Properties predicted by machine learning for known or invented materials.

When crystalline NbRu on amorphous HfSiO4 is calculated with ML-r²SCAN (remark: a learned potential made the glass), the unrelaxed work of separation is 2.26 J/m².